A fitted model's guesses for possibly hypothetical materials (not first-principles results)

Li2SeO4 in R-3 by ML-r²SCAN → vibrational free energy (200 K) 69.2 meV/atom
ErAgGe in P-6m2 by ML-r²SCAN → states at Fermi level 0.116 per eV per atom
lithium tetrafluoroaurate in I4₁/a by ML-r2SCAN shifted to the HSE06 gap → Abbe number 39.5
Pm-3m HoMg(110)/Pm-3m YB₆(111) by ML-r2SCAN+rVV10 → contact potential -0.52 eV
Ti6H6SeSO2F6 in P-1 by ML-r2SCAN+rVV10 → vibrational free energy (600 K) 3 meV/atom
Ta₄CuSn in P4/mcc by ML-r²SCAN → permittivity at 633 nm (ε1) 5.3
Ga₁₂Ge₃La in P4/mmm by ML-r²SCAN → daylight through a 10 nm film 9.8 %
MgPbP2O7 in P-1 by ML-r2SCAN + spin-orbit coupling → valence spin splitting coefficient α 0.0000 eV Å